Estimates, from a fitted model

Columns: ML-estimated optical dielectric constant; ML-estimated incompressibility [gigapascals]
Sn0.73TePb0.27 44.3 40.2
SmSc2F9 2.06 63
Cs3P 6.6 13.6
SnV2S6 13.1 46.8
In4BeMoO10 4.49 153
YbTbO3 3.89 155
RbTiNbO5 4.21 95
GeO0.1S0.9 9.8 34.1